Rough figures, taken from calculations and perturbed at random

compound & symmetry & case & method & remark & result \\
\hline
Ga₂O₃ (gallium oxide) & C2/m, no. 12 & Cuᵢ diffusion, β-phase, doubly positive, unpaired electrons: 1 & approximate HSE06 hybrid DFT & - & migration barrier Em in the [0 1 0] direction 0.02 eV \\
Al₂O₃ (alumina) & R3̄c, no. 167 & diffusion of O-site N via O vacancies, corundum, singly negative & approximate HSE06 hybrid DFT & At the highest saddle the closed shell isn't the lowest electronic state & 3D migration barrier 5.45 eV \\
YF3 & Pnma & Ti migration by the interstitial mechanism, orthorhombic, charge +4 & approximate HSE06 hybrid DFT & - & migration barrier Em in the [0 1 0] direction 0.95 eV \\